Estimated by a model fitted to DFT

With surrogate r2SCAN+rVV10, we obtain for Mg-ended aluminium diboride-type MgB2(0001) with a Cd(0001) overlayer (remark: this method has passed no lab check, and failed one on pairs that react) a work of interfacial separation per unit area of 1.47 J/m^2.

With surrogate r2SCAN+rVV10, we obtain for TiGe2(010) on top of CsF(100) (remark: this method failed a lab check: work of separation) an interface separation energy of 0.29 J/m^2.

With surrogate r2SCAN+rVV10, we obtain for γ-LiAlO2-type LiAlO2(100) with an Al(111) overlayer (remark: this method failed a lab check: a work of adhesion's change between two substrates) a work of interfacial separation per unit area of 0.41 J/m^2.

With surrogate r2SCAN+rVV10, we obtain for Nb3Sn(100) on top of YGa2(0001) an interface separation energy of 2.94 J/m^2.

With surrogate r2SCAN+rVV10, we obtain for Sc3InN(110) on top of AgAlTe2(103) (remark: this method failed a lab check: work of separation) an interface separation energy of 1.86 J/m^2.

Calculations on LaZn5(11-21) on top of MgWO4(010) with surrogate r2SCAN+rVV10 (remark: this method failed a lab check: work of separation) yield an interface separation energy of 0.88 J/m^2.

With surrogate r2SCAN+rVV10, we obtain for LuRh2(100) on top of NiAs(10-10) an interface separation energy of 3.58 J/m^2.

With surrogate r2SCAN+rVV10, we obtain for PbClF(001) on top of AgLaOS(102) an interface separation energy of 0.7 J/m^2.